{"formula": "amorphous Y76As24", "xc": "ML-r²SCAN with HSE06's shift", "remark": "a learned potential made the glass; this method failed a lab check", "estimated optical gap E_opt from Tauc extrapolation [eV]": 2.45}
{"formula": "BaLaCuTe3", "sg": "Cmcm", "case": "vanadium-on-copper substitution", "xc": "ML-r²SCAN+rVV10 with HSE06 band edges", "remark": "further charges may be stable", "(0/-) charge transition level above the VBM [eV]": 1.34}
{"formula": "SrPdGe5", "sg": "P4/mmm", "xc": "ML-r²SCAN", "E_form [eV atom⁻¹]": -0.15}
{"formula": "Ir3Mo/a-SiO2", "xc": "ML-r²SCAN", "remark": "a learned potential made the glass", "unrelaxed work of separation [J m⁻²]": 0.92}